Pd2KF6 (palladium potassium fluoride) (P42/mnm, no. 136), neutral Pd vacancy (V_Pd), Pd-rich limit by ML-DFT-r2SCAN -> defect formation energy 2.13 eV
MgAl3S4(BO3)8 (R-3), neutral O vacancy, O-rich by ML-DFT-r2SCAN -> defect formation energy 4.01 eV